Machine-learning estimates, not calculations

tetragonal rutile SnO2, In on Sn's site next to S on O's site
functional: estimated HSE06
binding energy of the +3 complex: 2.38 eV

monoclinic ZrO2, nearest-neighbor pair of interstitial zirconium and tantalum on the zirconium site
functional: surrogate HSE06
remark: shallow levels aren't counted
transition level above valence band (+3/+2): 3.82 eV